## monoclinic Cs2InCl3 (C2/c)
ML-r²SCAN+rVV10 results
electron band mass: 0.97 m0